Estimates, from a fitted model

# ML-estimated lattice constant a [Å]
PSbY (space group F$\bar{4}$3m, No. 216): 5.243
As$_{2}$Co$_{2}$Na (space group I4/mmm, No. 139): 3.835
Al$_{3}$Fe$_{2}$ (space group P$\bar{3}$m1, No. 164): 3.544
Mg3Ta6O11 (space group P-3m1): 6.305
F$_{6}$MgZr (space group R$\bar{3}$, No. 148): 7.07
Ce1.98La0.02C2.949 (space group I-43d): 9.19
NbNi$_{2}$Si (space group Fm$\bar{3}$m, No. 225): 6.46
Br$_{3}$FeH$_{4}$N (space group P6$_{3}$/mmc, No. 194): 6.112
B$_{4}$Fe$_{3}$O$_{12}$Yb (space group R32, No. 155): 9.59
Sb$_{6}$Se$_{10}$Sn (space group R$\bar{3}$m, No. 166): 4.088
Ga$_{0.4}$In$_{0.6}$Sb (space group F$\bar{4}$3m, No. 216): 6.199
Gd3MoO6Cl3 (space group P63/m): 8.90
Ta12SnPt7 (space group I4/mcm): 6.90
AlCa$_{2}$Zn$_{3}$ (space group P6$_{3}$/mmc, No. 194): 6.135
Al$_{2}$Cu$_{0.88}$Zn$_{0.12}$O$_{4}$ (space group Fd$\bar{3}$m, No. 227): 8.43
tetragonal La1 Rb1 S7 Ta2 (space group P4/mmm, #123): 5.267
BO2N (space group F-43m): 6.251
K$_{0.58}$Na$_{0.42}$MgF$_{3}$ (space group Pm$\bar{3}$m, No. 221): 4.745
I$_{3}$NiRb (space group P6$_{3}$/mmc, No. 194): 7.82
GaRb$_{4}$Zr (space group F$\bar{4}$3m, No. 216): 9.77
Ba2In3 (space group I-4m2): 6.70
Te(SnO2)2 (space group P42/mbc): 9.39
BFe$_{2}$P$_{3}$S$_{12}$ (space group P6$_{3}$/m, No. 176): 8.12
EuPtTl (space group P$\bar{6}$2m, No. 189): 7.64